These notes report only estimates from a machine-learned model of what the named methods would give, not calculations or measurements. Some random noise has been added.

In the case of a vanadium-on-Si substitution paired with a H-on-O substitution in sinoite (Si2N2O), the binding energy Eb (neutral defects, > 0 is attractive) from surrogate HSE06 hybrid DFT is 3.2 eV.
In surrogate HSE06 hybrid DFT, the binding energy (positive if they attract) (between neutral defects) associated with the Mg_Al-Li_i complex in theta-Al2O3 is 5.9 eV.
With surrogate HSE06 hybrid DFT, the Eb (neutral defects, positive means attraction) for phosphorus incorporated on the zinc sublattice paired with a vacant indium site in InGaZnO4 (P2/m, compositionally ordered alloy) is 5.56 eV.
According to surrogate HSE06 hybrid DFT, the complex binding energy for neutral defects (energy released on pairing) for Mg replacing Sn complexed with Pd replacing Sn in rutile SnO2 equals 0.7 eV.
For an As_Zn-Na_i pair in zinc telluride (ZnTe), we find the surrogate HSE06 hybrid DFT association energy (energy released on pairing) for neutral pair from neutral constituents to be 0.6 eV.
Our surrogate HSE06 hybrid DFT estimate of the complex binding energy (positive means attraction) for neutral defects for a Br atom occupying a N lattice site complexed with a Re atom occupying a Ga lattice site in GaN is 0.9 eV.
Surrogate HSE06 hybrid DFT puts the binding energy for neutral defects (> 0 is attractive) for Mn on Zn's site next to Sb on O's site in wurtzite ZnO (P63mc) at 2.1 eV.
For Ni on Ce's site next to interstitial C in ceria (CeO2) (Fm-3m), the binding energy (positive if they attract) (between neutral defects) at the surrogate HSE06 hybrid DFT level of theory is 3.41 eV.
For iron occupying one W site and an extra fluorine atom on the monolayer on neighbouring sites in monolayer WSe2 (remark: all defects neutral), the binding energy at the surrogate HSE06 hybrid DFT level of theory is about 1.3 eV.
For a zinc-for-indium substitution complexed with a manganese-for-indium substitution in CuAu-type In0.5Ga0.5As (atomically ordered alloy), we find the surrogate HSE06 hybrid DFT pair binding energy (> 0 is attractive) for neutral pair from neutral constituents to be 0.35 eV.
When Hf on Ce's site next to Nb on Ce's site in ceria (CeO2) (Fm-3m) is treated with surrogate HSE06 hybrid DFT, the complex binding energy (energy cost of separating the pair) for neutral pair from neutral constituents is 0.9 eV.
The surrogate HSE06 hybrid DFT prediction for the binding energy (positive if they attract) (between neutral defects) of a B–Ga defect pair (B_{Ge}–Ga_{Ge}) in rutile GeO2 (P4_2/mnm, tetragonal) is 0.8 eV.
Property: binding energy (positive if they attract) (between neutral defects); system: the $\mathrm{F_{O}}$–$\mathrm{Si_{O}}$ pair in bromellite (beryllia); surrogate HSE06 hybrid DFT value: 3.93 eV.
